Machine-learning estimates, not calculations

ML-estimated r2SCAN+rVV10 predicts that CaZrO3(001) on a cubic Pr2O3(110) substrate has a work of interfacial separation of 1.55 J/m².